Properties predicted by machine learning (not simulated directly):

Sr2Ca13Cd4Pd3O25 (#8) was studied in ML-DFT (r2SCAN), where its vibrational free energy at 200 K equals 44 meV/atom.